Machine-learning estimates, not calculations

[ML-estimated r²SCAN+rVV10] tetragonal MgSiAs2(100)/monoclinic InGa3N4(010) [wurtzite (11-20)]: work of separation per unit area = 1.89 J/m²
[ML-estimated r²SCAN+rVV10] P63/mmc Ho(0001) on Fm-3m BaS(100) (remark: this method failed a lab check: work of separation): work of separation per unit area = 0.93 J/m²
[ML-estimated r²SCAN+rVV10] cubic Pd3Sn(100)/tetragonal Ga2Te5(101) (remark: this method failed a lab check: work of separation): work of separation per unit area = 2.12 J/m²
[ML-estimated r²SCAN+rVV10] orthorhombic Ag2BaSnSe4(001)/tetragonal Ba2OTe(001): work of separation per unit area = 0.4 J/m²
[ML-estimated r²SCAN+rVV10] tetragonal InGaAs2(001) [zincblende (100)]/rhombohedral NaInSe2(10-14): work of separation per unit area = 0.7 J/m²
[ML-estimated r²SCAN+rVV10] β-Ba2TiO4(10-1)/monoclinic Ga2Se3(010): work of separation per unit area = 1.22 J/m²
[ML-estimated r²SCAN+rVV10] bcc W(110)/zircon-type HfSiO4(110) (remark: this method failed a lab check: work of separation): work of separation per unit area = 1.72 J/m²
[ML-estimated r²SCAN+rVV10] Fm-3m GeTe(110) on P4/nmm PrOCl(001): work of separation per unit area = 0.28 J/m²